Surrogate-model predictions for materials that may not exist (not calculations)

[ML-r2SCAN] Sb₂Sr₂Zn in Cmc2₁: electronic polarisability = 28.6 Å³ per formula unit
[ML-r2SCAN+U] Cu₂O₁₂Ta₂Ti₂Zn in Pnn2: lead of parallel spins over the best other order = -4 meV per magnetic atom